Estimated by a model fitted to DFT

Formula	Method	Remark	Work of separation [J/m²]
Co$_2$B(101) [I4/mcm]/AuI(001) [P4$_2$/ncm] stack	ML-r²SCAN+rVV10	this method failed a lab check: work of separation	0.75
CaHBr(001) [P4/nmm]/CaGa$_2$As$_2$(10-14) [R-3m] stack	ML-r²SCAN+rVV10	-	0.29
P21/c As2S3(010) on I-42d ZnSnAs2(110)	ML-r²SCAN+rVV10	-	0.34
Fm-3m Pt(111) on Pnma Co2Si(001)	ML-r²SCAN+rVV10	-	4.36